Estimates from a network trained on simulations for real and hypothetical materials (not calculations).

crystal, space group, system, method, remark, result
Au3Ge (gold germanide), Pmmn, "Au vacancy hopping, path: the easiest", ML-r2SCAN on a learned potential's paths, -, migration barrier 0.23 eV
glassy Ge0.8Sr0.2O1.332N0.312, -, -, ML-r2SCAN meta-GGA, a learned potential made the glass, formation energy -1.97 eV/atom
MgTiO3 (magnesium titanium oxide), R-3, -, "ML-r2SCAN+U, with HSE06's ε∞", -, static permittivity 17.4
SrV3O6 (strontium vanadium oxide), P1, -, ML-r2SCAN+U and HSE06, -, static permittivity 16.7
MgMo2Te4, P-3m1, -, ML-HSE06+D3, -, estimated band gap 1.18 eV
Pd4H5 (palladium hydride), P-42m, -, ML-r2SCAN meta-GGA, -, shear modulus 29.0 GPa
Zn6Ni2Ga, Immm, -, ML-r2SCAN meta-GGA, -, bulk modulus 110 GPa
cubic HoTl(100) with a hexagonal Tb(10-10) overlayer, -, -, ML-r2SCAN+rVV10, this method failed a lab check, work of separation 2.36 J/m²
Th2OsAuSnSb, R3m, -, ML-HSE06 hybrid DFT, -, estimated band gap 0.70 eV
Ba2CaIn2Se6 (barium calcium indium selenide), C2/m, (201) facet, ML-r2SCAN+rVV10, -, ionization energy 5.27 eV
RbCuF3 (rubidium copper fluoride), I4/mcm, at a temperature of 300 K, ML-r2SCAN+U, -, isotopically pure lattice thermal conductivity 2.28 W/(m K)
Ba-Pt-Ag compound Ba4PtAg, C2/c, -, "an ML model of the bands' velocities (r2SCAN, with PBEsol's spin-orbit correction)", -, plasma energy in r2SCAN 1.92 eV
Cs2S2 (cesium sulfide), Immm, -, ML-HSE06 hybrid DFT, -, electronic permittivity 2.90
U15Mo17, Fm-3m, (100) surface, ML-r2SCAN meta-GGA, -, surface energy 2.39 J/m2
Zr5Mn12Al3Ge2 (zirconium manganese aluminum germanide), P4/mmm, -, ML-r2SCAN meta-GGA, -, bulk modulus 87 GPa
W host with Cl solute at T = 450 K, -, -, ML-r2SCAN meta-GGA, -, free energy of segregation to grain boundaries -2.81 eV